Surrogate-model predictions

ML-predicted r2SCAN+rVV10 run on P4̄2m AgIn₅Se₈(001)/Pnma SrZrO₃(010) stack finished: W_sep = 0.7 J/m2
ML-predicted r2SCAN+rVV10 run on I-4 Ni3P(110) on P-3m1 SrMg2Bi2(0001) (remark: this method failed a lab check: work of separation) finished: W_sep = 1.5 J/m2
ML-predicted r2SCAN+rVV10 run on Fm-3m Cu(110) on F-43m ScNiSb(110) (remark: this method failed a lab check: work of separation) finished: W_sep = 2.6 J/m2
ML-predicted r2SCAN+rVV10 run on Cmcm TiSi₂(021)/Pm3̄m CoGa(110) stack finished: W_sep = 2.8 J/m2
ML-predicted r2SCAN+rVV10 run on Im-3m Na(100) on I41md NbAs(101) finished: W_sep = 1.5 J/m2
ML-predicted r2SCAN+rVV10 run on Fm3̄m Ag(110)/C2/c Cu₆Sn₅(001) stack finished: W_sep = 1.9 J/m2
ML-predicted r2SCAN+rVV10 run on P4/mbm YB₄(001)/Pm3̄m Na₃OCl(100) stack (remark: this method failed a lab check: work of separation) finished: W_sep = 3.1 J/m2
ML-predicted r2SCAN+rVV10 run on Pbca PdSe₂(001)/I4/mcm Ba₃TiS₅(001) stack finished: W_sep = 0.7 J/m2
ML-predicted r2SCAN+rVV10 run on Pm3̄m ScAl₃(110)/Pm3̄n V₃Sb(110) stack finished: W_sep = 4.6 J/m2
ML-predicted r2SCAN+rVV10 run on Im3̄m W(100)/Fm3̄m CoSi₂(111) stack finished: W_sep = 4.9 J/m2
ML-predicted r2SCAN+rVV10 run on Fd-3m LaRh2(100) on I4/mmm Ba2HfS4(001) (remark: this method failed a lab check: work of separation) finished: W_sep = 1.3 J/m2
ML-predicted r2SCAN+rVV10 run on P6/mmm SrPd5(0001) on P6322 Ni3N(0001) finished: W_sep = 3.9 J/m2